ML estimates (not first-principles results)

At the ML-PBEsol + spin-orbit coupling level, NiPtBi (space group P-3m1) shows an electron-phonon resistivity at 300 K of 23 micro-ohm cm.